- In2ZnLi5 [I4/mmm, tetragonal]: ML-r²SCAN plasma energy ħω_p 6.73 eV
- Ta6FeAu [Pm-3], (321) surface: ML-r²SCAN work function Φ 4.01 eV
- ordered CdSe0.8S0.2 [I-4m2, tetragonal]: ML-r²SCAN high-frequency dielectric constant ε∞ (r2SCAN) 6.31
- amorphous Te49S39Sb12: ML-r2SCAN+rVV10 (remark: a learned potential made the glass) formation energy 0.05 eV per atom